Surrogate-model predictions

According to surrogate HSE06, a C_N substitution paired with Ga at a N site in wurtzite AlN (space group P63mc) (remark: shallow levels aren't counted) has a transition level below conduction band (-1/-2) of 1.18 eV.

According to ML-estimated HSE06, La on Al's site next to Se on O's site in α-Al2O3 has a binding energy of the +1 complex of 0.79 eV.

At the ML-estimated HSE06 level, the Nb_Mo-O_i pair in 2H-MoS2 (space group P63/mmc) shows a binding energy (positive if they attract) (Nb_Mo(-1) + O_i(0) → Nb_Mo–O_i(-1)) of 0.08 eV.

At the surrogate HSE06 level, a complex of substitutional Cd on the Hf sublattice and a F interstitial in m-HfO2 shows an energy gain upon Cd_Hf(-1) + F_i(0) → Cd_Hf–F_i(-1) of 1.33 eV.

At the surrogate HSE06 level, Sn at a Si site beside substitutional P on the Si sublattice in 3C-SiC shows a stabilization energy of the pair in P_Si(+1) + Sn_Si(0) → P_Si–Sn_Si(+1) of 0.02 eV.

According to ML-estimated HSE06, the Li_Ga-Te_N pair in wurtzite GaN has a binding energy (positive if they attract) (Li_Ga(0) + Te_N(+1) → Li_Ga–Te_N(+1)) of 3.02 eV.

According to ML-HSE06, the nearest-neighbour configuration of interstitial Cu and Bi at a site normally held by Si in diamond cubic Si (space group Fd-3m) (remark: shallow levels aren't counted) has a transition level above valence band (+2/+1) of 0.62 eV.

According to ML-estimated HSE06, a nearest-neighbor pair of a Se_O substitution and arsenic substituting for zirconium in monoclinic ZrO2 (space group P21/c) has an association energy for As_Zr(+1) + Se_O(+2) → As_Zr–Se_O(+3) of 0.72 eV.

At the ML-predicted HSE06 level, a complex of Zn in place of one Hf atom and a Zr atom occupying an O site in HfZrO4 (space group Pc) (an ordered alloy) shows a binding energy in the neutral charge state of 7.9 eV.

According to ML-predicted HSE06, Ba at a site normally held by Si and Mg occupying one Si site side by side in β-Si3N4 (space group P63/m) has a defect-pair binding energy for Ba_Si(0) + Mg_Si(-1) → Ba_Si–Mg_Si(-1) of 1.37 eV.

At the ML-HSE06 level, B on Ga's site next to In on Ga's site in β-Ga2O3 shows a Fermi-level-dependent binding energy at the host's own trapped hole's level of 0.16 eV.

At the ML-predicted r2SCAN level, migration of interstitial As in SiO2 (space group P3221) (α-quartz, charge +3) shows a migration barrier of 0.57 eV.